ML-r2SCAN predicts that Hf8Co2Ni5S8 in P4/mmm has a predicted band gap Eg of 0.00 eV.

ML-r²SCAN with hybrid band edges predicts that the amorphous Y0.9Mg0.1O1.45/GaN interface (remark: a learned potential made the glass; this method failed a lab check) has an electron barrier from GaN into Y0.9Mg0.1O1.45 of 1.35 eV.

ML-r2SCAN gives Sr3TmSn4Pd3 in P4/mmm an unscreened plasma frequency of 3.37 eV.

ML-r²SCAN+rVV10 predicts that RbI (100) on Bi2GeTe4 (0001) (remark: this method failed a lab check) has a work per unit area to separate the interface into two free surfaces of 0.20 J/m2.

an ML model of the study of a defect (r²SCAN, against HSE06's band edges) gives interstitial neon (Ne_i) in Ca4WN4 in P2_1/c (remark: further charges may be stable) an energy of formation of the defect with the Fermi energy at the gap centre, in the growth limit that favours it of 1.26 eV.

ML-r2SCAN predicts that KMgGaF6 in P-31c has an elastic shear modulus of 21.6 GPa.

ML-r2SCAN gives the (010) face of ScGa3N4 in Cm an ionisation energy of 5.14 eV.

ML-HSE06 + SOC predicts that In0.1875Al0.0625Ga0.75Sb/Zn0.0625Cd0.9375Se on GaSb(110) (remark: this method failed a lab check) has an electron barrier from In0.1875Al0.0625Ga0.75Sb into Zn0.0625Cd0.9375Se of -0.68 eV.

ML-r2SCAN predicts that the (100) face of Ba4Ga2O7 in P2_1/c has a specific surface energy of 0.69 J/m2.

ML-r2SCAN gives Y11Al20WO48 in F222 a hole effective mass of 22.4 m0.

ML-r2SCAN predicts that NaVO3 (sodium vanadium trioxide) in C2/c has a hole effective mass of 6.9 m0.

ML-r2SCAN predicts that amorphous silicon bismuth oxide (Si0.74Bi0.26O1.87) (remark: a learned potential made the glass) has a static relative permittivity εr of 7.10.